At the ML-r2SCAN level, YMnSi2 (Cmcm) shows an interband ε2 (1.5 eV) of 24.3.